A fitted model's guesses for possibly hypothetical materials

| Compound | Space group | System | Functional | Surface formation energy [J/m2] |
|---|---|---|---|---|
| AgSi2NH2Br | P-1 | (010) surface | ML-r²SCAN+rVV10 | 0.21 |